## Pd3Ag2Al8 in Cmmm, #65
ML-r2SCAN meta-GGA results
plasmonic quality −ε1/ε2 at 633 nm: 0.3

## CsLu(SeO3)Cl2 in P63/m, #176
ML-r²SCAN+rVV10 results
highest longitudinal phonon frequency at gamma: 854 cm-1